formula & symmetry & case & theory & remark & result \\
\hline
VTi$_{2}$Si(310) surface & P4$_{2}$/n & - & ML-PBEsol & - & surface energy 2.41 J m⁻² \\
CaIn$_{2}$S$_{4}$ & Cccm & Hf on the In site, in the growth that favours it most & ML-r2SCAN with HSE06 band edges & further charges may be stable & defect formation energy with E$_{F}$ halfway between the VBM and CBM 0.75 eV \\